Estimated by a model fitted to DFT

{"formula": "I4/mmm TiGa3 (001) grown on P6_222 NbSi2 (10-11)", "xc": "ML-predicted r2SCAN+rVV10", "separation work [J/m2]": 3.1}
{"formula": "P-42_1c Pd4Se (110) grown on P6/mmm LaCu2 (10-10)", "xc": "ML-predicted r2SCAN+rVV10", "separation work [J/m2]": 3.6}
{"formula": "P-3m1 CaMg2N2 (10-11) grown on P-6m2 InSe (0001)", "xc": "ML-predicted r2SCAN+rVV10", "separation work [J/m2]": 0.4}
{"formula": "P-6m2 NbN (10-10) grown on I4_1/amd HfSiO4 (110)", "xc": "ML-predicted r2SCAN+rVV10", "remark": "this method failed a lab check: work of separation", "separation work [J/m2]": 1.4}
{"formula": "Fm-3m Ag (111) grown on Pm-3m CuAu3 (110)", "xc": "ML-predicted r2SCAN+rVV10", "separation work [J/m2]": 2.2}
{"formula": "Fm-3m ScAs(100) on P63/mmc Co(10-10)", "xc": "ML-predicted r2SCAN+rVV10", "separation work [J/m2]": 2.6}
{"formula": "P6_3/mmc Ti2AlC (0001) grown on I4/mmm Rb2CaH4 (001)", "xc": "ML-predicted r2SCAN+rVV10", "remark": "this method failed a lab check: work of separation", "separation work [J/m2]": 1}
{"formula": "Cmce Ga(100) on P43212 SiO2(100)", "xc": "ML-predicted r2SCAN+rVV10", "remark": "this method failed a lab check: work of separation", "separation work [J/m2]": 2}
{"formula": "I4/mcm CoSn2 (101) grown on Cmcm VB (111)", "xc": "ML-predicted r2SCAN+rVV10", "separation work [J/m2]": 2.7}
{"formula": "R-3m RbHoS2 (0001) grown on Immm K2PtS2 (011)", "xc": "ML-predicted r2SCAN+rVV10", "separation work [J/m2]": 0.5}
{"formula": "Ibam V6Si5 (110) grown on Pm-3m TiTc (100)", "xc": "ML-predicted r2SCAN+rVV10", "separation work [J/m2]": 5.2}
{"formula": "Im-3m Li (110) grown on Fd-3m Ge (110)", "xc": "ML-predicted r2SCAN+rVV10", "remark": "this method failed a lab check: work of separation", "separation work [J/m2]": 2.2}
{"formula": "Pmmn Cu3Sn (001) grown on Pm-3m K3OI (100)", "xc": "ML-predicted r2SCAN+rVV10", "remark": "this method failed a lab check: work of separation", "separation work [J/m2]": 1.1}
{"formula": "I4/mmm WSi2 (001) grown on P6/mmm ThNi2 (0001)", "xc": "ML-predicted r2SCAN+rVV10", "separation work [J/m2]": 4.6}
{"formula": "P63/mmc Co(10-11) on Fd-3m YNi2(100)", "xc": "ML-predicted r2SCAN+rVV10", "separation work [J/m2]": 3.5}
{"formula": "Fm-3m NbN (100) grown on F-43m DyNiSb (100)", "xc": "ML-predicted r2SCAN+rVV10", "remark": "this method failed a lab check: work of separation", "separation work [J/m2]": 2}
{"formula": "Fm-3m ZrC (100) grown on Cmce P (010)", "xc": "ML-predicted r2SCAN+rVV10", "remark": "this method failed a lab check: work of separation", "separation work [J/m2]": 0.7}
{"formula": "I4/mcm Mo5Si3(100) on P6/mmm MgB2(10-10)", "xc": "ML-predicted r2SCAN+rVV10", "separation work [J/m2]": 5}
{"formula": "P-3m1 PtSe2 (0001) grown on Fdd2 PtF4 (110)", "xc": "ML-predicted r2SCAN+rVV10", "remark": "this method failed a lab check: work of separation", "separation work [J/m2]": 0.5}
{"formula": "Fm-3m NiSi2(111) on I4/mmm In(001)", "xc": "ML-predicted r2SCAN+rVV10", "separation work [J/m2]": 1.4}
{"formula": "Fm-3m LaS (100) grown on P-3m1 HfS2 (0001)", "xc": "ML-predicted r2SCAN+rVV10", "remark": "this method failed a lab check: work of separation", "separation work [J/m2]": 1.2}
{"formula": "Pm-3n Mo3Ge (111) grown on Cccm SrGa2Te4 (010)", "xc": "ML-predicted r2SCAN+rVV10", "remark": "this method failed a lab check: work of separation", "separation work [J/m2]": 1.4}
{"formula": "P2_13 RuSi (110) grown on Fm-3m Ar (110)", "xc": "ML-predicted r2SCAN+rVV10", "separation work [J/m2]": 0.2}
{"formula": "Fm-3m HoTe (100) grown on Pm-3m Ca3SnO (100)", "xc": "ML-predicted r2SCAN+rVV10", "remark": "this method failed a lab check: work of separation", "separation work [J/m2]": 0.8}
{"formula": "Fm-3m Ir(100) on Pm-3m LaZn(110)", "xc": "ML-predicted r2SCAN+rVV10", "separation work [J/m2]": 4.5}
{"formula": "P63/mmc Ru(0001) on P-4m2 Ga2AsP(100) [zincblende (110)]", "xc": "ML-predicted r2SCAN+rVV10", "remark": "this method failed a lab check: work of separation", "separation work [J/m2]": 2.5}
{"formula": "R-3m RbDyO2 (0001) grown on I-42d MgGeP2 (100)", "xc": "ML-predicted r2SCAN+rVV10", "separation work [J/m2]": 0.4}
{"formula": "Pbcn W2C (101) grown on P-3m1 MgI2 (0001)", "xc": "ML-predicted r2SCAN+rVV10", "remark": "this method failed a lab check: work of separation", "separation work [J/m2]": 0.6}
{"formula": "P4_2/mnm IrO2 (100) grown on P4/mbm Mo3B2 (110)", "xc": "ML-predicted r2SCAN+rVV10", "separation work [J/m2]": 5}
{"formula": "Fm-3m ThGe(100) on I4/mcm Zr2Ni(101)", "xc": "ML-predicted r2SCAN+rVV10", "separation work [J/m2]": 2.4}
{"formula": "I4/mmm NbGa3(001) on I4/mmm Ba2SnO4(001)", "xc": "ML-predicted r2SCAN+rVV10", "remark": "this method failed a lab check: work of separation", "separation work [J/m2]": 0.8}
{"formula": "P6_3/mcm Ti5Si3 (10-10) grown on Pa-3 PdAs2 (110)", "xc": "ML-predicted r2SCAN+rVV10", "separation work [J/m2]": 3.3}